All values below are estimates from a machine-learned model of what the named method would give, not calculations or measurements. Some random noise has been added.

The value we adopt for the ML-r2SCAN interfacial segregation energy (energy at the preferred interface site, taking the semiconductor interior as zero) of interstitial Ag at the interface that Ge(001) forms with Sc5Pb3 (remark: an idealized interface) is about -2.2 eV.
With the ML-HSE06 functional, the pair binding energy for InP (F-43m) containing the F-on-P substitution and a vacancy left by a missing P atom as nearest neighbours (remark: all defects neutral) works out to 1.10 eV.
ML-HSE06 capture energy (drop in energy on adding one neutral interstitial to the neutral cluster) for the defect in Si made by adding a single N interstitial to a single Be2V defect: 3.86 eV.
At the ML-r2SCAN+rVV10 level, the relaxed separation work for Nb(110) bonded to Ru-ended RuSi(111) (caesium chloride structure) with N at a dose of 2.6e14 cm^-2 in between (remark: this method has passed no lab check, and failed one on pairs that react) is 4.0 J/m².
With ML-r2SCAN, the interface segregation energy (lowest-energy interface site minus semiconductor bulk site) for the Li interstitial at the boundary between SiGe(001) and a film of La (remark: an idealized interface) is -0.7 eV.
This section concerns the BaSi/Ge(111) heterointerface hosting the N interstitial (remark: an idealized interface), whose bulk-to-interface segregation energy in ML-r2SCAN is -2.8 eV.
With the ML-r2SCAN functional, the solute segregation energy (energy with the dopant at its preferred interface site less that with it in the semiconductor) for the Zr interstitial at the plane of contact between amorphous Ba0.8La0.2O1.1 and Si(001) (remark: an idealized interface; a learned potential made the glass) works out to about -1.0 eV.
The ML-HSE06 data give the binding energy (energy released when two neutral defects form a neutral pair) for one Ti atom in an interstitial position in the first coordination shell of the Ti-on-Mo substitution in bulk 2H-MoS2 as about 1.9 eV.
